Machine-learning estimates, not calculations

formula & symmetry & system & method & remark & result \\
\hline
orthorhombic Hf1 O2 & Pca2$_1$ & defect pair of an interstitial copper atom and an oxygen monovacancy & estimated HSE06 hybrid DFT & shallow levels aren't counted & (-/+) CTL above the VBM 4.97 eV \\
4H-SiC & P6$_3$mc & defect pair of antimony replacing silicon and germanium replacing silicon & surrogate HSE06 hybrid DFT & - & pair binding energy for (Ge$_{\mathrm{Si}}$–Sb$_{\mathrm{Si}}$) (q = +1) from Ge$_{\mathrm{Si}}$ (q = 0) + Sb$_{\mathrm{Si}}$ (q = +1) (isolated defects minus complex) -0.07 eV \\